According to ML-r2SCAN+rVV10 with HSE06 band edges, R-3m BaGeF6(11-20) on Fd-3m Ge(111) has a valence band step from Ge to BaGeF6 of -6.28 eV.
According to ML-r2SCAN+rVV10 with HSE06 band edges, a film of ZnO(11-20) on BPO4(100) has a valence band step from BPO4 to ZnO of 2.94 eV.